ML-r2SCAN predicts that the Sn2Ga2MgSr(10-11) surface in P6/mmm, no. 191 has a WF of 3.8 eV.
ML-r2SCAN with HSE06 band edges predicts that substitutional Pr on the Ba site in 9R perovskite barium metasilicate (optimal growth conditions for forming the defect) (remark: further charges may be stable) has a defect formation enthalpy with the Fermi energy at midgap of -0.7 eV.